1. SiO2-Y2O3-GeO2 glass (molar ratio 67.9:19:13.1): ML-r2SCAN with HSE06's shift (remark: a learned potential made the glass; this method failed a lab check) predicted Tauc bandgap E_g 6.1 eV
2. In2O3-SnO2-GeO2-SiO2 glass (molar ratio 25.8:39:20.1:15.1): ML-r2SCAN with HSE06's shift (remark: a learned potential made the glass; this method failed a lab check) predicted Tauc bandgap E_g 2.7 eV
3. TiO2-SiO2-GeO2-La2O3 glass (molar ratio 77.3:12.4:7.2:3.1): ML-r2SCAN with HSE06's shift (remark: a learned potential made the glass; this method failed a lab check) predicted Tauc bandgap E_g 4.2 eV
4. Te68S27As5 glass: ML-r2SCAN with HSE06's shift (remark: a learned potential made the glass; this method failed a lab check) predicted Tauc bandgap E_g 0.6 eV
5. TeO2-P2O5-Ga2O3-Al2O3 glass (molar ratio 61.1:13.9:13.9:11.1): ML-r2SCAN with HSE06's shift (remark: a learned potential made the glass; this method failed a lab check) predicted Tauc bandgap E_g 4.0 eV
6. amorphous Al68Lu20Ir12 oxide: ML-r2SCAN with HSE06's shift (remark: a learned potential made the glass; this method failed a lab check) predicted Tauc bandgap E_g 4.6 eV
7. Ge56Se32Y12 glass: ML-r2SCAN with HSE06's shift (remark: a learned potential made the glass; this method failed a lab check) predicted Tauc bandgap E_g 0.8 eV
8. SiO2-ZnO-P2O5 glass (molar ratio 70.3:21.6:8.1): ML-r2SCAN with HSE06's shift (remark: a learned potential made the glass; this method failed a lab check) predicted Tauc bandgap E_g 5.5 eV
9. Y2O3-HfO2-La2O3-TiO2 glass (molar ratio 19:39.5:17:24.5): ML-r2SCAN with HSE06's shift (remark: a learned potential made the glass; this method failed a lab check) predicted Tauc bandgap E_g 4.6 eV
10. Ta0.88Ba0.12O1.41N0.61 glass: ML-r2SCAN with HSE06's shift (remark: a learned potential made the glass; this method failed a lab check) predicted Tauc bandgap E_g 3.5 eV
11. SiO2-Al2O3-B2O3 glass (molar ratio 81.7:13.6:4.7): ML-r2SCAN with HSE06's shift (remark: a learned potential made the glass; this method failed a lab check) predicted Tauc bandgap E_g 7.0 eV
12. Se49S31As20 glass: ML-r2SCAN with HSE06's shift (remark: a learned potential made the glass; this method failed a lab check) predicted Tauc bandgap E_g 1.7 eV
13. amorphous Ca52Ta34Ti14 oxide: ML-r2SCAN with HSE06's shift (remark: a learned potential made the glass; this method failed a lab check) predicted Tauc bandgap E_g 4.8 eV
14. amorphous Si88Ca12 oxynitride with 62% N: ML-r2SCAN with HSE06's shift (remark: a learned potential made the glass; this method failed a lab check) predicted Tauc bandgap E_g 4.9 eV
15. amorphous La53Hf25Al22 oxide: ML-r2SCAN with HSE06's shift (remark: a learned potential made the glass; this method failed a lab check) predicted Tauc bandgap E_g 5.5 eV
16. S72Sb28 glass: ML-r2SCAN with HSE06's shift (remark: a learned potential made the glass; this method failed a lab check) predicted Tauc bandgap E_g 1.8 eV
17. amorphous Co52La48 oxide: ML-r2SCAN with HSE06's shift (remark: a learned potential made the glass; this method failed a lab check) predicted Tauc bandgap E_g 4.0 eV
18. Se95Ga5 glass: ML-r2SCAN with HSE06's shift (remark: a learned potential made the glass; this method failed a lab check) predicted Tauc bandgap E_g 1.4 eV
19. Lu2O3-MgO glass (molar ratio 77:23): ML-r2SCAN with HSE06's shift (remark: a learned potential made the glass; this method failed a lab check) predicted Tauc bandgap E_g 4.9 eV
20. amorphous Hf56B35Ge9 oxide: ML-r2SCAN with HSE06's shift (remark: a learned potential made the glass; this method failed a lab check) predicted Tauc bandgap E_g 5.7 eV
21. La2O3-HfO2-MgO-Al2O3 glass (molar ratio 32.7:38.1:25.9:3.4): ML-r2SCAN with HSE06's shift (remark: a learned potential made the glass; this method failed a lab check) predicted Tauc bandgap E_g 5.4 eV
22. SiO2-Al2O3-ZrO2-Ta2O5 glass (molar ratio 47.9:19:29.4:3.7): ML-r2SCAN with HSE06's shift (remark: a learned potential made the glass; this method failed a lab check) predicted Tauc bandgap E_g 5.5 eV
23. Si0.46Al0.3B0.24O1.15N0.38 glass: ML-r2SCAN with HSE06's shift (remark: a learned potential made the glass; this method failed a lab check) predicted Tauc bandgap E_g 5.7 eV
24. Ge41Te33Sb26 glass: ML-r2SCAN with HSE06's shift (remark: a learned potential made the glass; this method failed a lab check) predicted Tauc bandgap E_g 0.3 eV